Estimates for ideal, clean interfaces

When the ζ-Fe2N-type W$_2$C(010)/orthorhombic NiGe(011) interface is calculated with estimated r²SCAN+rVV10, the work of separation per unit area is 3.29 J/m2. We ran estimated r²SCAN+rVV10 on NbSi$_2$(11$\bar{2}$1) covered by Ce(111) (remark: this method has passed no lab check, and failed one on pairs that react) and found that its interface separation energy is 3.12 J/m2. When corundum-structured In$_2$O$_3$(11$\bar{2}$0) covered by Ga(010) is calculated with estimated r²SCAN+rVV10 (remark: this method failed a lab check: a work of adhesion's change between two substrates), the interface separation energy is 1.65 J/m2. When the hexagonal TaB$_2$(10$\bar{1}$2)/cubic Nb$_3$Ge(110) interface is calculated with estimated r²SCAN+rVV10, the work of separation per unit area is 4.57 J/m2.